# Learned estimates of DFT results (not first-principles results)

Compound & Space group & System & Theory & Remark & Defect formation energy E^f for a mid-gap Fermi level [eV] \\
\hline
Ba3TiS5 & No. 140 & selenium-for-sulfur substitution, optimal growth conditions for forming the defect & ML-r2SCAN+rVV10 with HSE06 band edges & further charges may be stable & 0.20 \\